Estimates for ideal, clean interfaces

Task: estimate the estimated r²SCAN+rVV10 result for monoclinic CuAl(10-1) covered by cubic TbHg(110).
Answer: work of separation 2.27 J/m²

Task: estimate the estimated r²SCAN+rVV10 result for rutile IrO2(110) covered by cubic Ir(111).
Answer: work of separation 2.47 J/m²

Task: estimate the estimated r²SCAN+rVV10 result for tetragonal Mo2B(001) covered by cubic LuMg(100).
Answer: work of separation 3.38 J/m²

Q: What does estimated r²SCAN+rVV10 give for Ruddlesden-Popper Ba2ZrS4(001) covered by α-CdP2(010)?
A: The work of separation is 0.72 J/m².

Task: estimate the estimated r²SCAN+rVV10 result for α-SnWO4(010) covered by hexagonal MoN(11-20) (remark: this method failed a lab check: work of separation).
Answer: work of separation 1.29 J/m²

Q: What does estimated r²SCAN+rVV10 give for cubic Co2MnSi(111) covered by tetragonal TiAl3(101)?
A: The work of separation is 4.59 J/m².

Task: estimate the estimated r²SCAN+rVV10 result for orthorhombic P2O5(100) covered by CsCl-type YbPd(110) (remark: this method failed a lab check: work of separation).
Answer: work of separation 0.97 J/m²

Task: estimate the estimated r²SCAN+rVV10 result for tetragonal Hf3Te2(001) covered by cubic ScSb(100).
Answer: work of separation 0.34 J/m²

Task: estimate the estimated r²SCAN+rVV10 result for trigonal Ni2In3(10-10) covered by cubic VH2(110).
Answer: work of separation 2.47 J/m²

Task: estimate the estimated r²SCAN+rVV10 result for R-3m PtCoO2(0001) on I-42d CuAlSe2(103) (remark: this method failed a lab check: work of separation).
Answer: work of separation 3.43 J/m²

Q: What does estimated r²SCAN+rVV10 give for hexagonal PrBr3(10-11) covered by fcc Al(110) (remark: this method failed a lab check: work of separation)?
A: The work of separation is 0.34 J/m².

Task: estimate the estimated r²SCAN+rVV10 result for tetragonal Sr4As2O(001) covered by fcc Cu(100) (remark: this method failed a lab check: work of separation).
Answer: work of separation 1.24 J/m²

Task: estimate the estimated r²SCAN+rVV10 result for hexagonal YGa2(11-20) covered by hexagonal Zr5Al3C(0001).
Answer: work of separation 3.03 J/m²

Task: estimate the estimated r²SCAN+rVV10 result for P-6m2 ZrTe(11-20) on Im-3m Fe(100).
Answer: work of separation 2.1 J/m²

Task: estimate the estimated r²SCAN+rVV10 result for hexagonal Ti(0001) covered by rock-salt NdSb(100).
Answer: work of separation 2.23 J/m²

Q: What does estimated r²SCAN+rVV10 give for cubic CoSi2(111) covered by L12 HfIr3(111)?
A: The work of separation is 4.35 J/m².